Estimates, from a fitted model

For each compound: ML-estimated electron affinity [eV]; ML-estimated shear modulus [GPa]; ML-estimated band gap [electronvolts]
KCr$_2$Ga$_2$F$_{13}$ | 4.0 35.8 4.19
CH6NZrI3 | 3.8 7.5 1.64
K$_2$RbP | 1.1 7.8 1.12
SnH$_5$CN$_2$Cl$_3$ | 3.4 6.0 3.42
Mg$_{0.97}$Hg$_{0.03}$S [Fm$\bar{3}$m, cubic] | 2.9 51 4.85
Te$_{0.64}$Se$_{0.36}$ | 4.7 14.8 0.78
SrBi$_2$O$_4$ | 1.8 19.4 3.06